Machine-learning estimates, not calculations

compound	space group	case	theory	remark	result
cubic zinc selenide	-	Sn(Zn)-O(i) complex	ML-predicted HSE06	shallow levels aren't counted	(2+/0) transition level above the valence band 1.57 eV
cassiterite (tin dioxide)	-	Ti(Sn)-V(Sn) complex	ML-predicted HSE06	shallow levels aren't counted	(0/1−) acceptor level above the valence band 1.81 eV
diamond cubic silicon	Fd-3m	substitutional La dopant neighboring a vanadium interstitial defect	estimated HSE06	shallow levels aren't counted	(1+/0) donor level above the valence band 0.79 eV
wurtzite beryllium oxide	-	C(O)-Cr(i) complex	ML-HSE06	shallow levels aren't counted	(6+/5+) transition level above the valence band 0.24 eV
cubic Sc2O3	Ia-3	C on O's site next to interstitial Cu	ML-estimated HSE06	shallow levels aren't counted	(3+/2+) triple donor level above the valence band 2.65 eV
alpha-quartz SiO2	P3221	interstitial F next to interstitial O	estimated HSE06	shallow levels aren't counted	(0/1−) acceptor level above the valence band 3.04 eV
h-BN	P63/mmc	vacancy of N next to interstitial Na	ML-HSE06	shallow levels aren't counted	(1−/2−) double acceptor level above the valence band 5.39 eV
wurtzite AlN	P63mc	Sr on Al's site next to interstitial Cl	ML-predicted HSE06	shallow levels aren't counted	(2+/1+) double donor level above the valence band 0.3 eV
3C-silicon carbide	F-43m	Sc(C)-H(i) complex	ML-HSE06	shallow levels aren't counted	(1+/0) donor level above the valence band 1.08 eV
beta-silicon nitride	-	Ge(Si)-Re(Si) complex	estimated HSE06	shallow levels aren't counted	(1−/2−) double acceptor level above the valence band 4.83 eV
2H-MoS2	P63/mmc	Re on Mo's site next to Zn on Mo's site	estimated HSE06	shallow levels aren't counted	(0/1−) acceptor level above the valence band 0.25 eV
hexagonal lanthanum oxide	P-3m1	Cd(La)-Sn(La) complex	surrogate HSE06	shallow levels aren't counted	(2+/1+) double donor level above the valence band 0.61 eV
rutile titanium dioxide	P4_2/mnm	N(O)-Ni(i) complex	ML-predicted HSE06	shallow levels aren't counted	(6+/1+) transition level above the valence band 1.44 eV
α-alumina	-	Fe(Al)-Li(Al) complex	surrogate HSE06	shallow levels aren't counted	(1+/0) donor level above the valence band 0.67 eV
ferroelectric orthorhombic hafnium oxide	-	C(O)-In(Hf) complex	surrogate HSE06	shallow levels aren't counted	(1−/3−) transition level above the valence band 3.37 eV
2H-tungsten diselenide	P6_3/mmc	Nb(W)-Sr(W) complex	ML-estimated HSE06	shallow levels aren't counted	(1−/2−) double acceptor level above the valence band 0.97 eV